Surrogate-model predictions

Pm-3m Ni3Si(100) on Fm-3m Au(111) by ML-estimated r²SCAN+rVV10 => ideal work of separation (W$_{sep}$) 3.55 J m⁻²
rhombohedral YOF(0001) on a cubic Cs$_2$GeF$_6$(111) substrate by ML-estimated r²SCAN+rVV10 => ideal work of separation (W$_{sep}$) 0.24 J m⁻²